Neural-network predictions.

Formula	Functional	Remark	ρ [g/cm3]
amorphous Fe72Zr21Mo7	ML-r²SCAN	a learned potential made the glass	7.61
amorphous Ni75In25 oxide	ML-r2SCAN+rVV10	a learned potential made the glass	6.17
a-Ga11S11Se56Te22	ML-r2SCAN+rVV10	a learned potential made the glass	4.62
amorphous Sb54S46	ML-r2SCAN+rVV10	a learned potential made the glass	4.65
amorphous Sn53Zn41W6 oxide	ML-r2SCAN+rVV10	a learned potential made the glass	6.38
a-Zr0.8Zn0.2O1.8	ML-r2SCAN+rVV10	a learned potential made the glass	5.55
a-Se23Sn19Sr58	ML-r2SCAN+rVV10	a learned potential made the glass	4.30
amorphous Ga33Ge28Te33Se6	ML-r2SCAN+rVV10	a learned potential made the glass	5.33